Surrogate-model predictions

With ML-HSE06, we obtain for a complex of a Nb atom occupying a Hf lattice site and a Zr atom occupying a Hf lattice site in m-HfO<sub>2</sub> a pair binding energy (Nb<sub>Hf</sub><sup>×</sup> + Zr<sub>Hf</sub><sup>×</sup> -> (Nb<sub>Hf</sub>–Zr<sub>Hf</sub>)<sup>×</sup>, positive means attraction) of 0 eV.